the SrZrO$_{3}$/NaTa$_{0.5}$Nb$_{0.5}$O$_{3}$ interface grown on Sr$_{0.5}$Pb$_{0.5}$Zr$_{0.25}$Sn$_{0.75}$O$_{3}$(001) was studied in an ML model of a dielectric-dependent hybrid+SOC (remark: this method failed a lab check), where its electron barrier from the first layer into the second equals -2.0 eV.
Within an ML model of a dielectric-dependent hybrid+SOC, Ba0.5Ca0.5Hf0.25Ti0.75O3/AgTaO3 on NaNbO3(001) (remark: this method failed a lab check) is found to have an electron barrier from the first layer into the second of 0.2 eV.
the Sr$_{0.5}$Pb$_{0.5}$SnO$_{3}$/Ba$_{0.5}$Sr$_{0.5}$ZrO$_{3}$ interface grown on KNbO$_{3}$(001) was studied in an ML model of a dielectric-dependent hybrid+SOC (remark: this method failed a lab check), where its electron barrier from the first layer into the second equals 1.2 eV.
the β-(Al$_{0.75}$Ga$_{0.25}$)$_{2}$O$_{3}$/β-(Al$_{0.625}$Ga$_{0.375}$)$_{2}$O$_{3}$ interface grown on β-Al$_{0.5}$Ga$_{1.5}$O$_{3}$(001) was studied in an ML model of a dielectric-dependent hybrid+SOC (remark: this method failed a lab check), where its electron barrier from the first layer into the second equals -0.2 eV.
Within an ML model of a dielectric-dependent hybrid+SOC, SrZrO3/LaAl0.25Ga0.75O3 on LaScO3(001) (remark: this method failed a lab check) is found to have an electron barrier from the first layer into the second of 0.0 eV.
β-Al0.75Ga1.25O3/β-Al1.5In0.5O3 on β-Al1.25Ga0.75O3(001) was studied in an ML model of a dielectric-dependent hybrid+SOC (remark: this method failed a lab check), where its electron barrier from the first layer into the second equals 0.0 eV.
Within an ML model of a dielectric-dependent hybrid+SOC, the Ba$_{0.5}$Sr$_{0.5}$Ti$_{0.5}$Ge$_{0.5}$O$_{3}$/SrTiO$_{3}$ interface grown on KTaO$_{3}$(001) (remark: this method failed a lab check) is found to have an electron barrier from the first layer into the second of -0.9 eV.
the CaSnO$_{3}$/La$_{0.5}$Y$_{0.5}$ScO$_{3}$ interface grown on BaSnO$_{3}$(001) was studied in an ML model of a dielectric-dependent hybrid+SOC (remark: this method failed a lab check), where its electron barrier from the first layer into the second equals 2.4 eV.
Within an ML model of a dielectric-dependent hybrid+SOC, the β-Al$_{0.75}$In$_{0.5}$Ga$_{0.75}$O$_{3}$/β-(Al$_{0.375}$Ga$_{0.625}$)$_{2}$O$_{3}$ interface grown on β-Al$_{0.75}$Ga$_{1.25}$O$_{3}$(010) (remark: this method failed a lab check) is found to have an electron barrier from the first layer into the second of 0.9 eV.
NaTaO3/PbSn0.75Ti0.25O3 on SrZr0.25Ti0.75O3(001) was studied in an ML model of a dielectric-dependent hybrid+SOC (remark: this method failed a lab check), where its electron barrier from the first layer into the second equals 0.0 eV.
the SrHfO$_{3}$/BiInO$_{3}$ interface grown on BaSnO$_{3}$(001) was studied in an ML model of a dielectric-dependent hybrid+SOC (remark: this method failed a lab check), where its electron barrier from the first layer into the second equals -1.8 eV.
Within an ML model of a dielectric-dependent hybrid+SOC, the LaGa$_{0.75}$Sc$_{0.25}$O$_{3}$/K$_{0.5}$Na$_{0.5}$TaO$_{3}$ interface grown on BiScO$_{3}$(001) (remark: this method failed a lab check) is found to have an electron barrier from the first layer into the second of -2.5 eV.